We used a machine-learned model to estimate what the named method would give for every value below; these are not calculations or measurements. Some random noise has been added.

[ML-r2SCAN] The work of separation (relaxed, with the impurity staying on whichever surface gives the lower energy) for rock salt-type TaN(001) coated with Ni(111), with 3.1 atoms of S per square nanometre at the boundary (remark: not checked against measurements) is 2.1 J/m2.
The binding energy (cost of moving the two defects far apart, all species neutral) obtained with ML-HSE06 for bulk hexagonal BN with one Ru atom in an interstitial position sitting right next to the Mo_B substitutional defect is 1.7 eV.
The entry for the 1NN complex of substitutional Mn on the Ga site with the Zn-on-Ga substitution in zinc-blende GaP (remark: all defects neutral) records the ML-HSE06 pair binding energy as about 0.7 eV.
We report the ML-HSE06 pairwise binding energy for a defect pair in Si (Fd-3m) with an interstitial C atom next to the Li_i defect (remark: all defects neutral) as 1.4 eV.
